{"compound": "Ti2Zn9Al3", "space_group": "P-3m1", "method": "ML-r²SCAN", "Θ_D [K]": 408}
{"compound": "C20H24Ir2N2O8", "space_group": "P-1", "method": "ML-r²SCAN+rVV10", "Θ_D [K]": 257}
{"compound": "Cu2PS3", "space_group": "P212121", "method": "ML-r²SCAN", "Θ_D [K]": 351}
{"compound": "C10H7Cl2FO", "space_group": "No. 2", "method": "ML-r²SCAN+rVV10", "Θ_D [K]": 264}
{"compound": "AlGaPd4Zr2", "space_group": "No. 164", "method": "ML-r²SCAN", "Θ_D [K]": 320}
{"compound": "NbSmRa2O6", "space_group": "No. 225", "method": "ML-r²SCAN", "Θ_D [K]": 407}
{"compound": "NiNb6Si", "space_group": "No. 200", "method": "ML-r²SCAN", "Θ_D [K]": 412}
{"compound": "CuPt4Sc5", "space_group": "No. 123", "method": "ML-r²SCAN", "Θ_D [K]": 277}